A fitted model's guesses for known or invented materials.

A (113)-oriented surface of tetragonal Zr$_{4}$WZn$_{3}$ (P4/mmm) was studied in ML-r²SCAN, where its vacuum work function equals 3.85 eV.

Within ML-r²SCAN, a $\mathrm{Mg_{Y}}$ center in cubic Y$_{2}$O$_{3}$ (Ia-3) (remark: further charges may be stable) is found to have a (0/−) acceptor level above the valence band of 1.14 eV.

InAs/AlAs$_{1-x}$P$_{x}$ (x = 0.125), (001) orientation, at the in-plane lattice constant of InAs was studied in ML-HSE06 with spin–orbit coupling (remark: this method failed a lab check), where its band offset CBM(second layer) − CBM(first layer) equals 0.74 eV.

Within ML-r²SCAN, rhombohedral Hf$_{4}$B$_{3}$ (R-3m) is found to have a bulk resistivity at room temperature of 34.9 micro-ohm cm.

TmTc2 intermetallic (P63/mmc) was studied in ML-PBEsol, where its bulk resistivity at room temperature equals 64 micro-ohm cm.

Within ML-r2SCAN+rVV10, monoclinic Li$_{2}$ScPuSe$_{4}$ (C2/m) (remark: without LO-TO splitting) is found to have a highest Γ-point phonon frequency of 291 cm⁻¹.

Within ML-r2SCAN+rVV10 with HSE06 band edges, cubic Lu$_{2}$Ti$_{2}$O$_{7}$(110) grown on tetragonal CdGeAs$_{2}$(101) is found to have a band offset VBM(film) − VBM(substrate) of -3.15 eV.

Within ML-rev-vdW-DF2, orthorhombic TaNbCo$_{6}$BC (Pnma) is found to have a predicted bandgap of 0.00 eV.

Within ML-RPBE, a (011)-oriented surface of orthorhombic Ac$_{4}$Be$_{3}$O$_{9}$ (P2$_{1}$2$_{1}$2$_{1}$) is found to have an adsorption energy of atomic carbon at the GGA-RPBE level of 4.23 eV.

Fm-3m Au(111) on Cmcm La3TaO7(001) was studied in ML-r2SCAN+rVV10 with HSE06 band edges (remark: this method failed a lab check), where its electron barrier height equals 2.81 eV.

lithium uranium sulfide (Li6US6) (R-3m) was studied in ML-HSE06, where its static k value equals 9.6.

amorphous SiO2/HfO2 with an oxide layer of 75% La and 25% Tc was studied in ML-r²SCAN (remark: a learned potential made the glass; this method failed a lab check; the HfO2 is largely crystalline), where its ΔV$_{th}$ equals -0.533 V.